Estimates, from a fitted model

For each compound: ML-estimated volume per atom [Å³/atom]; ML-estimated formation energy [eV/atom]; ML-estimated melting point T_m [K]
Ba4TiSb4: 38.4 -1.09 1479
Dy11Al9Ni4: 21.6 -0.53 1348
Na6PtCl8: 23.1 -1.73 761
Co4Cd7As7: 18.94 -0.18 1048
Zn4Be3Si3SeO12: 11.93 -2.61 1780
BaLiBiS3: 25.2 -1.34 1233
MgTiGa: 17.88 -0.34 1352
TlTe3AuF5 (P21/c): 21.9 -1.31 644
Cs2PdI4: 50.0 -1.14 695
Na3YEr2O6: 13.62 -3.14 2142
NiS1.8Se0.2: 15.76 -0.42 1169
Ba5Al3F19: 14.56 -4.13 1180
Rb2ZrCu3F12: 15.35 -2.74 1065
K3La3Bi2O9: 18.68 -2.44 1492
Mn7PO12: 10.72 -2.17 1516
Ca(AsF6)2: 14.36 -2.64 408
SrCBrNSe: 23.2 -1.03 800
Cu2Ag2SnS4: 20.4 -0.32 1034
Zn2Gd3Sb3Se14 (R-3m): 25.7 -0.95 1158
KSrAs: 33.7 -0.94 1358
K2Ge3HgSe8: 28.7 -0.61 812
Ce2Sb17: 29.2 -0.32 957
Rb6W6Se2O25: 16.05 -2.09 1030
B2S7Br6: 26.9 -0.31 361